ML estimates for possibly hypothetical materials:

Crystal	Symmetry	Case	Method	Remark	Result
BiHoO₆Ra₂	Fm3̄m, cubic	-	ML-r2SCAN	-	compression modulus 130 GPa
Th2HfO6	P21/c	(100) surface	ML-r2SCAN	-	E_vac − E_VBM 5.96 eV
KS₂Y	R3̄m, rhombohedral	-	ML-r2SCAN and r2SCAN+rVV10	-	static εr 10.7
interface of GaAsP (50% P) with InAlAs (6.25% In), (001) orientation, at the in-plane lattice constant of GaAs	-	-	ML-HSE06 + SOC	this method failed a lab check	valence-band offset (GaAs₀.₅P₀.₅ minus In₀.₀₆₂₅Al₀.₉₃₇₅As) 0.36 eV
amorphous Ni₀.₆₇Zr₀.₂Si₀.₁₃	-	-	ML-r2SCAN	a learned potential made the glass	formation energy per atom -0.41 eV per atom
H-terminated diamond(100) covered by Er₃Si₅	-	-	ML-r2SCAN	-	γ_int 1.50 J/m2
Ag₄Cu₄Si₈Y₃Zr	P3m1, trigonal	-	ML-r2SCAN	-	compression modulus 111 GPa
Ga₂In₃Mg₃N₃Y₄	P4/mmm, tetragonal	-	ML-r2SCAN, quasi-harmonic to first order	-	r2SCAN-calculated average linear thermal expansivity at room temperature 13.0 ppm/K
Hf	P63/mmc	dilute Ga solute	ML-r2SCAN	-	solution energy referenced to the solute's elemental chemical potential -0.61 eV
Al₂Ni₂Sc	P4/nmm, tetragonal	-	ML-r2SCAN	-	plasma energy 4.65 eV
(001) Ga₂Na₆S₈Si surface	P2₁/c, monoclinic	from the bulk band edges	ML-HSE06	-	E_vac − E_VBM 5.72 eV
(112) C₈N₈Ni₂W surface	I4/mcm, tetragonal	from the bulk band edges	ML-r2SCAN	-	E_vac − E_VBM 5.55 eV
Tb2MgPd2In2	Cmmm	(010) surface	an ML model of the study of adsorption in HSE06+D4 (starting from r2SCAN's structures)	-	E_ads of CO (HSE06+D4) -1.28 eV
Zr(0001) on YF3(010) (β-YF3 structure)	-	-	ML-r2SCAN+rVV10 with HSE06 band edges	-	φBn 3.00 eV
(110) O₆Pt₂Zr surface	P4₂/mnm, tetragonal	-	ML-r2SCAN	-	surface energy per unit area 1.42 J/m2
amorphous Si₀.₆₆Bi₀.₁₈Mg₀.₁₆O₁.₇₅	-	-	ML-r2SCAN+rVV10	a learned potential made the glass	formation energy per atom -2.71 eV per atom
Au₂Ge₂Y	Cmcm, orthorhombic	-	ML-r2SCAN	-	shear modulus 32.0 GPa
OPo₂STe₂	P2/m, monoclinic	V_S migration, ion charge: -2, path: the easiest	ML-HSE06 on a learned potential's paths	-	Em 0.88 eV
Ba₄CoO₁₂Re₂	R3̄m, rhombohedral	-	ML-r2SCAN+U	-	heat of formation -2.54 eV per atom
OTeZn₂	P4₁2₁2, tetragonal	-	ML-r2SCAN+U	-	compression modulus 73 GPa
amorphous Si63Al27Y10 oxide	-	-	ML-r2SCAN	a learned potential made the glass	predicted bandgap with tail states 4.69 eV
AgCuMg₃Se₄	R3m, rhombohedral	-	ML-r2SCAN	-	ε_elec from r2SCAN 5.97
amorphous Ti₀.₆La₀.₃₁Sr₀.₀₉O₁.₇₅	-	-	ML-r2SCAN	a learned potential made the glass	static dielectric constant 24.3
TiY4	P63/mmc	(10-10) surface	ML-r2SCAN+rVV10	-	workfunction 3.25 eV
Al₂BiCo₂IrO₁₂	P3̄1c, trigonal	-	ML-r2SCAN	-	predicted band gap 0.00 eV
Bi₂ZnZr	P6mm, hexagonal	-	ML-r2SCAN+rVV10	-	compression modulus 70 GPa
diamond(110) covered by HfGe₂	-	-	ML-r2SCAN	-	γ_int 3.31 J/m2
Zn3(AsO4)2	P21/c	Al on Zn's site, in the growth that favours it most	ML-r2SCAN with HSE06 band edges	further charges may be stable	defect formation energy E^f for a mid-gap Fermi level -0.05 eV
N₂OZr₂	C2/m, monoclinic	hydrogen interstitial defect (Hᵢ)	an ML model of the study of a defect (r2SCAN, against HSE06's band edges)	further charges may be stable	energy of formation of the defect with the Fermi energy at the gap centre, in the growth limit that favours it 0.49 eV
lithium indium sulfide	P4̄m2, tetragonal	-	ML-r2SCAN+rVV10	-	compression modulus 44.0 GPa
amorphous silicon boron hafnium oxynitride (B/(Si+B+Hf) = 0.27, Hf/(Si+B+Hf) = 0.09, N/(N+O) = 0.5)	-	-	ML-r2SCAN	a learned potential made the glass	static dielectric constant 6.64
Os₅Si	C2/m, monoclinic	-	ML-r2SCAN, from the Fermi surface	-	average plasma frequency 4.72 eV